{"compound": "AcMgGeCl", "space_group": "R-3m, no. 166", "method": "ML-r2SCAN+rVV10", "conduction-band effective mass [m_e]": 0.51}
{"compound": "La5CrFe3N16", "space_group": "P-1, no. 2", "method": "ML-r2SCAN+U", "conduction-band effective mass [m_e]": 2.9}
{"compound": "Sr2ZrBi2Se7", "space_group": "P-3m1", "method": "ML-r2SCAN+rVV10", "conduction-band effective mass [m_e]": 0.45}
{"compound": "BaBr2·2H2O", "space_group": "C2/c, no. 15", "method": "ML-r²SCAN", "conduction-band effective mass [m_e]": 0.36}
{"compound": "FeSeS", "space_group": "P21/c, no. 14", "method": "ML-r²SCAN", "conduction-band effective mass [m_e]": 1.84}
{"compound": "Eu2MgH6", "space_group": "P-3m1, no. 164", "method": "ML-r²SCAN", "conduction-band effective mass [m_e]": 0.71}
{"compound": "LiSn2IBr4", "space_group": "C2/m, no. 12", "method": "ML-r2SCAN+rVV10", "conduction-band effective mass [m_e]": 0.46}
{"compound": "BiCd2AlO6", "space_group": "P21/c, no. 14", "method": "ML-r²SCAN", "conduction-band effective mass [m_e]": 0.259}
{"compound": "Na2HfSe3O12", "space_group": "I4/mcm, no. 140", "method": "ML-r²SCAN", "conduction-band effective mass [m_e]": 0.60}
{"compound": "N8H18Br4Si2", "space_group": "I41/a, no. 88", "method": "ML-r2SCAN+rVV10", "conduction-band effective mass [m_e]": 0.43}
{"compound": "Na2Ba4Mo2O11", "space_group": "Amm2, no. 38", "method": "ML-r²SCAN", "conduction-band effective mass [m_e]": 2.09}
{"compound": "Sr9PdPb5O16", "space_group": "R3, no. 146", "method": "ML-r²SCAN", "conduction-band effective mass [m_e]": 3.3}
{"compound": "BaAl2Sb2O7", "space_group": "R32, no. 155", "method": "ML-r2SCAN+rVV10", "conduction-band effective mass [m_e]": 0.96}
{"compound": "C12H12Na2O14Fr2", "space_group": "P-1, no. 2", "method": "ML-r2SCAN+rVV10", "conduction-band effective mass [m_e]": 5.9}
{"compound": "Rb3Be6GaAg3F21", "space_group": "P-1, no. 2", "method": "ML-r²SCAN", "conduction-band effective mass [m_e]": 0.72}
{"compound": "Ta8Sn5Sb5Pd5Pt5", "space_group": "I-4, no. 82", "method": "ML-r²SCAN", "conduction-band effective mass [m_e]": 0.72}
{"compound": "Cd3MnCr8S16", "space_group": "R3m, no. 160", "method": "ML-r²SCAN", "conduction-band effective mass [m_e]": 0.69}
{"compound": "CdCr2SeS3", "space_group": "Imm2, no. 44", "method": "ML-r2SCAN+rVV10", "conduction-band effective mass [m_e]": 0.63}
{"compound": "Sr12Al14O33", "space_group": "P-3", "method": "ML-r2SCAN+rVV10", "conduction-band effective mass [m_e]": 0.50}
{"compound": "P2Se2S", "space_group": "C2/m, no. 12", "method": "ML-r2SCAN+rVV10", "conduction-band effective mass [m_e]": 0.29}
{"compound": "Rb2MgZnAs2", "space_group": "Ibam, no. 72", "method": "ML-r2SCAN+rVV10", "conduction-band effective mass [m_e]": 0.190}
{"compound": "Cs2MnSiO4", "space_group": "Cmc21, no. 36", "method": "ML-r2SCAN+U", "conduction-band effective mass [m_e]": 0.44}
{"compound": "La2VON3", "space_group": "Immm, no. 71", "method": "ML-r²SCAN", "conduction-band effective mass [m_e]": 0.42}
{"compound": "BaHfSnO5", "space_group": "C2/c, no. 15", "method": "ML-r²SCAN", "conduction-band effective mass [m_e]": 0.44}